Estimated by a model fitted to DFT

| Compound | Case | Theory | Remark | 0/-1 level relative to the VBM [eV] |
|---|---|---|---|---|
| cubic ZnTe | nickel replacing a zinc atom paired with a potassium interstitial | estimated HSE06 | shallow levels aren't counted | 1.42 |